Approximate values from a learned model for possibly hypothetical materials (not calculations)

We ran ML-r2SCAN on LiSc2CrS5 [P-42m] and found that its estimated band gap Eg is 1.2 eV.

We ran ML-r2SCAN on the silver palladium selenide AgPdSe2 [Pmma, No. 51] and found that its ωp is 3.9 eV.